Learned estimates of DFT results for known or invented materials (not first-principles results).

Formula, Space group, System, Method, Remark, Result
Hf₆HgAu₈C, #160, -, ML-r2SCAN meta-GGA, -, r2SCAN plasma frequency 2.64 eV
Na3US4, Cmmm, -, ML-r2SCAN and r2SCAN+rVV10, -, total (electronic + ionic) dielectric constant 11.6
Zn₂HfH₈, #12, -, ML-r2SCAN meta-GGA, -, ΔE_f -0.10 eV atom⁻¹
β-Al₁.₂₅In₀.₂₅Ga₀.₅O₃/β-Ga₁.₂₅Al₀.₇₅O₃ heterostructure on a (001) β-Al₁.₂₅Ga₀.₇₅O₃ substrate, -, -, an ML model of a dielectric-dependent hybrid + spin-orbit coupling, this method failed a lab check, E_v(β-Al₁.₂₅In₀.₂₅Ga₀.₅O₃) - E_v(β-Al₀.₇₅Ga₁.₂₅O₃) -0.09 eV
CrSeBr, Pmmn, -, ML-HSE06 hybrid DFT, -, estimated energy band gap 0.99 eV
BaNb in contact with a-Al₂O₃, -, -, ML-r2SCAN meta-GGA, a learned potential made the glass, W_sep (unrelaxed) 2.17 J/m²
molybdenum, -, Si as a dilute alloying solute, ML-r2SCAN meta-GGA, -, heat of solution with respect to the pure elemental solute -0.54 eV
titanium, #194, Ag as a dilute alloying solute, ML-r2SCAN meta-GGA, -, heat of solution with respect to the pure elemental solute 0.43 eV
Ca₄Al₃Ge(110) slab, #25, -, ML-r2SCAN meta-GGA, -, E_surf 0.76 J/m²
"hexagonal AuSn(101̄1) deposited on cubic SrO(100), fit 2", -, -, ML-r2SCAN+rVV10 with HSE06 band edges, this method failed a lab check, electron barrier height 2.31 eV
C12H12N6O4, P-1, O vacancy, ML-r2SCAN with HSE06 band edges, further charges may be stable, transition level ε(+/0) measured from the VBM 0.29 eV
amorphous Al61Mo22Si17 oxide, -, -, ML-r2SCAN+rVV10, a learned potential made the glass, ΔE_form -2.92 eV atom⁻¹
BiInO3/LaScO3 on CaZrO3(001), -, -, an ML model of a dielectric-dependent hybrid + spin-orbit coupling, this method failed a lab check, E_v(BiInO₃) - E_v(LaScO₃) 0.82 eV
La₃Cr₂Sb₆, #59, -, ML-r2SCAN meta-GGA, -, B_0 61 GPa
Mg₃CoFeS₅, #1, -, ML-r2SCAN meta-GGA, -, hole effective mass m_p* 9.0 m_0
"amorphous tin-silicon-arsenic-selenium-sulfur (15 at.% Sn, 11 at.% Si, 13 at.% As, 41 at.% Se and 20 at.% S)", -, -, ML-r2SCAN+D3, a learned potential made the glass, energy of formation per atom -0.30 eV atom⁻¹